Within ML-r²SCAN shifted to the HSE06 gap, K2VO2(PO4) (P21/c) is found to have an optical absorption coefficient for vertical transitions at a wavelength of 589 nm of 0 per μm.
Within ML-DFT (r2SCAN), tetragonal Ir$_4$PtMg$_5$ (P4/mmm, #123) is found to have an interband imaginary permittivity ε″ at 0.75 eV of 29.
Within ML-r²SCAN+rVV10, orthorhombic SnB$_2$O$_6$ (Cmc2$_1$, #36) is found to have an energy separation between the two lowest conduction bands of 0.4 eV.
Hf3ZrC4 (Pm-3m) was studied in ML-r²SCAN+rVV10, where its net spin moment equals 0.00 μB per atom.
Within ML-DFT (r2SCAN), cubic YMgAgSn (F$\bar{4}$3m, #216) is found to have a solar absorptance at zero transmittance of 43 %.
tetragonal Y$_2$MoAuC (P4/mmm, #123) was studied in ML-DFT (r2SCAN), where its E$_{form}$ (SOC) equals -0.5 eV/atom.
tetragonal ScSi$_3$Zn$_4$ (P4/mmm, #123) was studied in ML-DFT (r2SCAN), where its cohesion energy equals 3.1 eV/atom.
Within ML-DFT (r2SCAN), monoclinic Co$_3$NiP$_4$ (Pm, #6) is found to have a net spin moment of 0.02 μB per atom.